Wherever a method is named below, the value is a machine-learned estimate of what it would give, not a calculation or measurement. Some random noise has been added.

The segregation energy per atom (most stable interface position minus a position inside the semiconductor) for the Zn interstitial where Ca2N (relaxed from COD 2200084) meets Si(111) (remark: an idealized interface), according to estimated r2SCAN, is -1.6 eV.
Note that the estimated HSE06 neutral-interstitial binding energy for one W atom in an interstitial position held at a single Sb3V defect in Si (Fd-3m) is 1.9 eV.
For the Na_i defect at the interface between Ba and Si(001) (remark: an idealized interface), the interface segregation energy (lowest-energy interface site minus semiconductor bulk site) at the estimated r2SCAN level of theory is -1.62 eV.
For a system consisting of the HfNi2Si2/Si(111) heterointerface hosting substitutional Mg on the Si site (remark: an idealized interface), the estimated r2SCAN interface segregation energy (lowest-energy interface site minus semiconductor bulk site) is -2.2 eV.
Within the estimated r2SCAN approximation, the work of adhesion (energy per area to part the interface into relaxed surfaces, leaving the impurity where the energy is lower) for the TiN(001)/HfO2(100) (polar orthorhombic hafnia structure) interface with N at 11.9 atoms per nm² (remark: not checked against measurements) takes the value about 0.11 J/m2.
Based on estimated HSE06, the pair binding energy (energy of the isolated neutral defects minus that of the neutral pair) for the 1NN complex of one Zr atom in an interstitial position with an interstitial Mn atom in Al2O3 (R-3c) is estimated at about 0.31 eV.
The table lists the estimated r2SCAN relaxed separation work for Ga(010) on rutile-type MgF2(100) with Mg at 7.1 atoms per nm² where the two meet (remark: not checked against measurements) as about 0.5 J/m2.
Note that the estimated HSE06 binding energy for substitutional S on the N site in the first coordination shell of the H_N substitutional defect in cubic BN (remark: all defects neutral) is about 3.82 eV.
